Estimates from a network trained on simulations for possibly hypothetical materials.

ML-r2SCAN+rVV10 gives Hf2Rb2Te3H6 in R-3m a m* of holes parallel to the (001) plane of 0.46 m0.
ML-r2SCAN+U gives MnCrGaO6 in R3 a m* of holes parallel to the (001) plane of 4.6 m0.
ML-r2SCAN meta-GGA predicts that InLaK2O4 in I4/mmm has a m* of holes parallel to the (001) plane of 1.17 m0.
ML-r2SCAN+rVV10 gives SnCaSe2 in P4/nmm a m* of holes parallel to the (001) plane of 0.090 m0.
ML-r2SCAN+rVV10 predicts that Bi8HgLi14SrNa8 in P63/mmc has a m* of holes parallel to the (001) plane of 0.43 m0.
ML-r2SCAN+rVV10 predicts that N5H16RhO3Te6 in R32 has a m* of holes parallel to the (001) plane of 1.86 m0.
ML-r2SCAN+rVV10 predicts that HgFrSbBr6 in P312 has a m* of holes parallel to the (001) plane of 8.0 m0.
ML-r2SCAN+rVV10 gives Ag8K3Br10Cl in P31c a m* of holes parallel to the (001) plane of 0.93 m0.
ML-r2SCAN meta-GGA gives MgBaAsF in P4/nmm a m* of holes parallel to the (001) plane of 0.57 m0.
ML-r2SCAN+rVV10 gives CdNa2Cs2As2 in R-3m a m* of holes parallel to the (001) plane of 1.47 m0.
ML-r2SCAN+rVV10 gives Sb3TeCl7 in P3m1 a m* of holes parallel to the (001) plane of 3.8 m0.
ML-r2SCAN meta-GGA gives OsLaSbO6 in P312 a m* of holes parallel to the (001) plane of 3.3 m0.
ML-r2SCAN meta-GGA gives BaGdCuO5B in P4bm a m* of holes parallel to the (001) plane of 0.41 m0.
ML-r2SCAN+U gives IrSrBaO6 in P312 a m* of holes parallel to the (001) plane of 8.0 m0.
ML-r2SCAN meta-GGA predicts that AlZnPS in R3m has a m* of holes parallel to the (001) plane of 0.49 m0.
ML-r2SCAN meta-GGA predicts that BaBe2Se3 in P41212 has a m* of holes parallel to the (001) plane of 0.79 m0.
ML-r2SCAN meta-GGA predicts that Dy4CaRa2O9 in P4/mmm has a m* of holes parallel to the (001) plane of 2.00 m0.
ML-r2SCAN meta-GGA gives Cu2Te2S5I2 in P-4 a m* of holes parallel to the (001) plane of 3.5 m0.
ML-r2SCAN+rVV10 gives Na3La3ZrS8 in R-3m a m* of holes parallel to the (001) plane of 1.56 m0.
ML-r2SCAN meta-GGA gives VSrSeO6 in P-31c a m* of holes parallel to the (001) plane of 5.3 m0.
ML-r2SCAN meta-GGA gives BaSrAg2P2 in P-3m1 a m* of holes parallel to the (001) plane of 0.140 m0.
ML-r2SCAN+rVV10 predicts that YGdCs2S4 in P-3m1 has a m* of holes parallel to the (001) plane of 0.97 m0.
ML-r2SCAN+rVV10 gives Rb3SbTeO3 in R3c a m* of holes parallel to the (001) plane of 11.8 m0.
ML-r2SCAN meta-GGA gives Ba2NiO2F2 in I4/mmm a m* of holes parallel to the (001) plane of 0.49 m0.